Estimated by a model fitted to DFT

With estimated r²SCAN+rVV10, we obtain for orthorhombic ScGe(001) on a tetragonal TiH2(101) substrate a work of separation of 1.77 J/m².
With estimated r²SCAN+rVV10, we obtain for cubic VN(100) on a trigonal Hf2N2S(01-11) substrate (remark: this method failed a lab check: work of separation) a work of separation of 1.23 J/m².
With estimated r²SCAN+rVV10, we obtain for tetragonal FePt(100) on a tetragonal CuAl2(101) substrate a work of separation of 3.82 J/m².
Calculations on tetragonal ZnF2(100) on a tetragonal PtS(101) substrate with estimated r²SCAN+rVV10 yield a work of separation of 0.62 J/m².
With estimated r²SCAN+rVV10, we obtain for P63mc GaN(0001)A on Fm-3m Rb2S(111) a work of separation of 0.54 J/m².
Calculations on Im-3m K(110) on Cmcm ScGe2(021) with estimated r²SCAN+rVV10 yield a work of separation of 1.13 J/m².
With estimated r²SCAN+rVV10, we obtain for rock salt-structured VC(110) with a K(110) overlayer (remark: this method has passed no lab check, and failed one on pairs that react) a work of separation of 1.33 J/m².
Calculations on orthorhombic Ir2Si(001) on an antifluorite Mg2Si(110) substrate with estimated r²SCAN+rVV10 (remark: this method failed a lab check: work of separation) yield a work of separation of 3.1 J/m².
Calculations on tetragonal Zr3Te(110) on an antifluorite Ir2P(100) substrate with estimated r²SCAN+rVV10 yield a work of separation of 6.32 J/m².
Calculations on FeB-structured TiB(210) with a Co(0001) overlayer with estimated r²SCAN+rVV10 (remark: this method has passed no lab check, and failed one on pairs that react) yield a work of separation of 4.61 J/m².
Calculations on tetragonal Nb3Si(100) on a cubic ZrB12(100) substrate with estimated r²SCAN+rVV10 yield a work of separation of 4.35 J/m².
With estimated r²SCAN+rVV10, we obtain for tetragonal SnO2(100) on a tetragonal BaSrTi2O6(100) [perovskite (110)] substrate a work of separation of 2.01 J/m².